Properties predicted by machine learning for possibly hypothetical materials (not calculations).

ThP(100) [Fm-3m] deposited on CsPbF3(100) [Pm-3m] by ML-r2SCAN+rVV10 -> shortest distance across 2.34 Å
Pnnm RuAs2(101) on R-3m RbLuSe2(10-14) by ML-r2SCAN+rVV10 -> shortest distance across 2.57 Å
Cmc21 Ge2ON2(100) on Cmce Ba2PdF6(100) by ML-r2SCAN+rVV10 -> shortest distance across 1.82 Å
R-3m NaTmS2(0001) on I-42d ZnSiAs2(101) by ML-r2SCAN+rVV10 -> shortest distance across 2.61 Å